These calculated values have been blurred a little, so none is exact

According to approximate HSE06 hybrid DFT, N on O's site next to Si on Hf's site in HfSiO4 (I41/amd) has an E_bind (energy cost of separating the pair) for neutral pair from neutral constituents of 0.58 eV.
At the approximate HSE06 hybrid DFT level, fluorine at the oxygen position paired with tungsten at the hafnium position in monoclinic ZrHfO4 (Pc, monoclinic) (ordered alloy phase) shows an E_bind (energy cost of separating the pair) for F(O)^{+} + W(Hf)^{+} ⇌ (F(O)-W(Hf))^{2+} of -0.45 eV.
At the approximate HSE06 hybrid DFT level, beryllium at the indium position paired with a vacant phosphorus site in cubic InP (F-43m, cubic) shows an E_bind (energy cost of separating the pair) for Be(In)^{-} + Va(P)^{3+} ⇌ (Be(In)-Va(P))^{2+} of 1.32 eV.
According to approximate HSE06 hybrid DFT, germanium at a substitutional site paired with oxygen at a substitutional site in cubic diamond (C) has an E_bind (energy cost of separating the pair) for Ge(C)^{0} + O(C)^{-} ⇌ (Ge(C)-O(C))^{-} of 2.53 eV.